monolayer PtS2 on Ni(111); ML-r2SCAN+rVV10 with HSE06 band edges (remark: this method failed a lab check); electron barrier: 1.24 eV
monolayer MoSSe (Se side down) on HfTe2; ML-r2SCAN+rVV10 with HSE06 band edges (remark: this method failed a lab check); electron barrier: 1.21 eV
1L-PdSe2 on a VS2 electrode; ML-r2SCAN+rVV10 with HSE06 band edges (remark: this method failed a lab check); electron barrier: 1.64 eV
monolayer Bi2Te3 on RuAl(110); ML-r2SCAN+rVV10 with HSE06 band edges (remark: this method failed a lab check); electron barrier: -0.53 eV
1L-MoSSe (Se side down) on a Ni(110) electrode; ML-r2SCAN+rVV10 with HSE06 band edges (remark: this method failed a lab check); electron barrier: 0.90 eV
1L-ZrS3 on a Hf(0001) electrode; ML-r2SCAN+rVV10 with HSE06 band edges (remark: this method failed a lab check); electron barrier: -0.02 eV
1L-InSe on a NiSi2(111) electrode; ML-r2SCAN+rVV10 with HSE06 band edges (remark: this method failed a lab check); electron barrier: 0.48 eV
1L-α-In2Se3 (tetrahedral In down) on a Cd(0001) electrode; ML-r2SCAN+rVV10 with HSE06 band edges (remark: this method failed a lab check); electron barrier: 0.08 eV
1L-HfS2 on a HfN(100) electrode; ML-r2SCAN+rVV10 with HSE06 band edges (remark: this method failed a lab check); electron barrier: 0.22 eV
1L-PbI2 on an Au(100) electrode; ML-r2SCAN+rVV10 with HSE06 band edges (remark: this method failed a lab check); electron barrier: 0.24 eV
1L-MoSSe (S side down) on an As(0001) electrode; ML-r2SCAN+rVV10 with HSE06 band edges (remark: this method failed a lab check); electron barrier: 0.17 eV
1L-PtTe2 on a Ru(11-20) electrode; ML-r2SCAN+rVV10 with HSE06 band edges (remark: this method failed a lab check); electron barrier: 1.21 eV
1L-Sb2Te3 on a W(110) electrode; ML-r2SCAN+rVV10 with HSE06 band edges (remark: this method failed a lab check); electron barrier: -0.19 eV
1L-WS2 on a TiS2 electrode; ML-r2SCAN+rVV10 with HSE06 band edges (remark: this method failed a lab check); electron barrier: 1.90 eV
1L-GeSe on a ZrC(100) electrode; ML-r2SCAN+rVV10 with HSE06 band edges (remark: this method failed a lab check); electron barrier: 1.08 eV
1L-PdS2 on an AuAl2(111) electrode; ML-r2SCAN+rVV10 with HSE06 band edges (remark: this method failed a lab check); electron barrier: 0.65 eV